## PbTiO3/KNb0.75Sb0.25O3 on PbSnO3(001)
an ML model of a dielectric-dependent hybrid with spin–orbit coupling results
remark: this method failed a lab check
CBO (KNb$_{0.75}$Sb$_{0.25}$O$_{3}$ − PbTiO$_{3}$): -0.35 eV

## Ca$_{x}$Pb$_{1-x}$TiO$_{3}$ (x = 0.5)/BaHf$_{x}$Sn$_{1-x}$O$_{3}$ (x = 0.5), strained to K$_{0.5}$Ag$_{0.5}$NbO$_{3}$ (001)
an ML model of a dielectric-dependent hybrid with spin–orbit coupling results
remark: this method failed a lab check
CBO (BaHf$_{0.5}$Sn$_{0.5}$O$_{3}$ − Ca$_{0.5}$Pb$_{0.5}$TiO$_{3}$): 2.79 eV